Estimated by a model fitted to DFT

surrogate r²SCAN+rVV10 run on Cmce Ga (001) on Fd-3m LaRh2 (100) finished: W_sep = 3.21 J m⁻²
surrogate r²SCAN+rVV10 run on P-3m1 Sm2O2S (0001) on Cmcm La3TaO7 (110) finished: W_sep = 1.17 J m⁻²
surrogate r²SCAN+rVV10 run on Cmcm ZrSi2 (010) on Fd-3m C (110) (remark: this method failed a lab check: work of separation) finished: W_sep = 4.44 J m⁻²
surrogate r²SCAN+rVV10 run on Fm-3m Cs2SnCl6 (100) on P63mc CuI (10-10) finished: W_sep = 0.21 J m⁻²
surrogate r²SCAN+rVV10 run on Pm-3m PrHg(110) on P63/mmc CuScO2(10-10) (remark: this method failed a lab check: work of separation) finished: W_sep = 1.22 J m⁻²
surrogate r²SCAN+rVV10 run on Pnma GdScO3 (100) on P-4m2 Si3Ge (112) [diamond structure (110)] finished: W_sep = 2.04 J m⁻²
surrogate r²SCAN+rVV10 run on Pm-3m NdZn (110) on Pmc21 AlGaN2 (010) [wurtzite (10-10)] (remark: this method failed a lab check: work of separation) finished: W_sep = 2.3 J m⁻²
surrogate r²SCAN+rVV10 run on Pd (001) on a N-terminated Ta2N (−12−11) substrate (remark: this method has passed no lab check, and failed one on pairs that react) finished: W_sep = 3.99 J m⁻²
surrogate r²SCAN+rVV10 run on Im-3m Ta(110) on P6/mmm YGa2(11-20) finished: W_sep = 3.42 J m⁻²
surrogate r²SCAN+rVV10 run on V (110) on a B-terminated NbB2 (0001) substrate (remark: this method has passed no lab check, and failed one on pairs that react) finished: W_sep = 6.03 J m⁻²
surrogate r²SCAN+rVV10 run on I41md TaAs(001) on P63/mmc MoSe2(0001) (remark: this method failed a lab check: work of separation) finished: W_sep = 1.71 J m⁻²
surrogate r²SCAN+rVV10 run on Fddd Ag2SO4 (001) on R-3 NaBiO3 (0001) finished: W_sep = 0.64 J m⁻²
surrogate r²SCAN+rVV10 run on I4/mmm Pt2Si (101) on P63/mmc PdTe (10-11) finished: W_sep = 1.94 J m⁻²
surrogate r²SCAN+rVV10 run on P63/mmc Ti2GaC(0001) on P21/c ZnAs2(100) (remark: this method failed a lab check: work of separation) finished: W_sep = 2.51 J m⁻²
surrogate r²SCAN+rVV10 run on I4/mcm Co2B (101) on Cmcm CaAg (010) finished: W_sep = 2.37 J m⁻²
surrogate r²SCAN+rVV10 run on Pm-3m TiRe (100) on I-42d CuAlSe2 (110) (remark: this method failed a lab check: work of separation) finished: W_sep = 2.51 J m⁻²
surrogate r²SCAN+rVV10 run on Rh (001) on a WO3 (010) substrate (remark: this method failed a lab check: a work of adhesion's change between two substrates) finished: W_sep = 0.94 J m⁻²
surrogate r²SCAN+rVV10 run on P63/mmc Re (10-10) on P6422 TaSi2 (10-11) finished: W_sep = 5.06 J m⁻²
surrogate r²SCAN+rVV10 run on Zn(0001) on RuB2(210) (ruthenium diboride structure) (remark: this method has passed no lab check, and failed one on pairs that react) finished: W_sep = 2.27 J m⁻²
surrogate r²SCAN+rVV10 run on W (110) on a HfSi (111) substrate (remark: this method has passed no lab check, and failed one on pairs that react) finished: W_sep = 4.43 J m⁻²
surrogate r²SCAN+rVV10 run on I4/mmm MoSi2 (101) on I41/a HfGeO4 (112) (remark: this method failed a lab check: work of separation) finished: W_sep = 1.92 J m⁻²
surrogate r²SCAN+rVV10 run on Pm-3m Ni3Si (111) on Fm-3m Ba2MgWO6 (100) (remark: this method failed a lab check: work of separation) finished: W_sep = 1.31 J m⁻²
surrogate r²SCAN+rVV10 run on Pm-3m LaSn3 (111) on Fm-3m Rh2P (111) finished: W_sep = 2.42 J m⁻²
surrogate r²SCAN+rVV10 run on I4/mmm BaO2 (001) on P-43m Cu3NbS4 (110) finished: W_sep = 0.55 J m⁻²